Estimates, from a fitted model

ML-estimated Vickers hardness H_V [GPa]
ScH1.75F0.15 (space group Fm-3m) | 5.9
TiSiGe | 7.2
ZrPt2 | 4.8
TiGaGe | 5.0
ScTaMnRhW | 8.0
Nb0.28Er0.72 | 1.3
CrFePd | 2.2
Sc(FeTe)2 | 2.6
Mn2Pd | 3.5
Rb2H3 | 0.9
PtSn0.85Ta0.096Sb0.024Bi0.035 | 5.0
ErScNbTiV | 2.5
I19Mn19Te9Fe19Ni34 | 2.8
Nb4MgC2 | 9
PC10 (space group Im-3) | 36
Hf0.4Zr0.6Ni | 6.5
SrGe2Pt3 | 5.6
Ta0.99Re0.01 | 1.2
Fe2MnSi0.51Ga0.49 | 7.7
CaPt2Sn (space group P6_3/mmc) | 4.1
ErBr13 | 0.54
Ca3Zn2As4 (space group C2/m) | 3.8
NCrB4 | 25
Ta3Cd | 4.7
Mn2.11Mg0.04Pt5B2 | 5.3
AgIO2 | 1.9
YB5.6Si0.3 | 29
AgAlBr2Se6 | 1.2
SeS2 | 0.57
V5SiTe2 | 6.9
TmMg2Ni2 | 2.9
CaAuVO5 | 4.7